Surrogate-model predictions

| crystal | case | functional | remark | result |
|---|---|---|---|---|
| 4H-SiC | Ge on the C sublattice and Sb occupying one C site on neighbouring sites | estimated HSE06 | shallow levels aren't counted | location of ε(+2/+1) above the valence band edge 0.32 eV |
| monoclinic HfO2 | first-neighbour pair formed by Mn substituting for Hf and Na at an interstitial site | ML-HSE06 | shallow levels aren't counted | +1/0 level, VBM-referenced 1.51 eV |